Machine-learning estimates, not calculations

{"formula": "BaSnF6(11-20) on CoF2(110)", "xc": "ML-predicted r2SCAN+rVV10", "interfacial work of separation [J m-2]": 0.85}